Rough figures, taken from calculations and perturbed at random

According to approximate HSE06, an oxygen divacancy in baddeleyite-type hafnia has a binding energy (positive if they attract) (v_O(0) + v_O(0) → v_O–v_O(0)) of 0.55 eV.